Estimates, from a fitted model

compound | ML-estimated atomic volume [Å^3]
Zn0.9Cd0.1S: 20.3
Pnma HgSr2Se3: 28.6
LiSbNO3F3: 12.92
NaBi1.8Nd0.2Sb3O11: 12.72
YbNaK3As7O18: 16.01
P63mc SnKP: 29.3
NiHf3Se4O6: 17.59
NdSrGe2S6: 23.2
Ba2CuSe3O9: 16.56
EuSn: 31.5
GaB: 11.80
Bi3Rb2IO7: 20.0
Fe3Mg4As4: 16.97
Ag1.8Na0.2F: 15.54
YMn0.7Rh0.3O3: 11.79
P2Pd3O8: 13.41
ScRb3C3O6: 16.83
H14Se21Br16O20: 19.17
LaTiNbSb2O9: 13.57
Cmcm YbSrBrO2: 18.79
W2Ba3S9: 26.1
HV5Cl5Se4O: 19.75
InLi3As2: 19.08
CsCa10V7O28: 13.95